Neural-network predictions

Within ML-r²SCAN, the Zn-Sc-Pd compound ZnSc14Pd in Cmmm, no. 65 is found to have a reflectivity (650 nm) of 56 %.
the Sr-Hg compound Sr5Hg2 in C2/c, no. 15 was studied in ML-r²SCAN, where its reflectivity (650 nm) equals 64 %.
Within ML-r²SCAN, the Sc-Zn-Al compound ScZnAl2 in Cmcm, no. 63 is found to have a reflectivity (650 nm) of 59 %.
scandium cobalt silicide (Sc2Co2Si) in Immm, no. 71 was studied in ML-r²SCAN, where its reflectivity (650 nm) equals 54 %.
Within ML-r²SCAN, Ba2AuSn6 in Amm2 is found to have a reflectivity (650 nm) of 58 %.
BaPr3Ag4 in P4/mmm was studied in ML-r²SCAN, where its reflectivity (650 nm) equals 43 %.
Nb6AlAs in Pm-3 was studied in ML-r²SCAN, where its reflectivity (650 nm) equals 59 %.
Within ML-r²SCAN, SiPb3 in P4_2/mnm, no. 136 is found to have a reflectivity (650 nm) of 64 %.